Properties predicted by machine learning (not simulated directly).

- junction between Si and Si0.28125Ge0.59375Sn0.125 on Si0.96Ge0.04(110): ML-HSE06 + SOC (remark: this method failed a lab check) hole barrier from Si into Si0.28125Ge0.59375Sn0.125 -1.05 eV
- junction between GaSb0.875As0.125 and In0.5Ga0.5As0.5625Sb0.4375 on In0.25Al0.75Sb(110): ML-HSE06 + SOC (remark: this method failed a lab check) hole barrier from GaAs0.125Sb0.875 into In0.5Ga0.5As0.5625Sb0.4375 0.21 eV
- junction between Ga0.125In0.875As and In0.3125Ga0.6875As0.5Sb0.5 on InAs(110): ML-HSE06 + SOC (remark: this method failed a lab check) hole barrier from In0.875Ga0.125As into In0.3125Ga0.6875As0.5Sb0.5 -0.38 eV
- junction between Ga0.125In0.875As and Ga0.6875In0.3125As on GaAs(001): ML-HSE06 + SOC (remark: this method failed a lab check) hole barrier from In0.875Ga0.125As into In0.3125Ga0.6875As 0.18 eV